Surrogate-model predictions

Formula; Space group; Case; Theory; Result
wurtzite GaN; -; Hf substituting for Ga paired with Mn at an interstitial site at nearest-neighbour distance; ML-estimated HSE06; E_B (neutral) 0.34 eV
4H-SiC; -; nearest-neighbor pair of Ti in place of one Si atom and an O_Si substitution; ML-HSE06; binding energy (positive if they attract) (between neutral defects) 0.69 eV
monoclinic ZrO2; -; complex of Li substituting for Zr and an interstitial O atom at nearest-neighbour separation; ML-estimated HSE06; binding energy in the neutral charge state 1.68 eV
polar orthorhombic HfO2; Pca21; nearest-neighbor pair of Na in place of one Hf atom and Be in place of one Hf atom; estimated HSE06; fixed-charge binding energy (q = -3) 1.08 eV
bulk hexagonal BN; -; Sn on B's site next to Zn on B's site; ML-HSE06; complex binding energy, Sn_B(+1) + Zn_B(0) → Sn_B–Zn_B(+1) 0.45 eV
α-quartz SiO2; P3221; substitutional C on the Si site next to an extra N atom between lattice sites; surrogate HSE06; binding energy (positive if they attract) (C_Si(0) + N_i(+1) → C_Si–N_i(+1)) 1.87 eV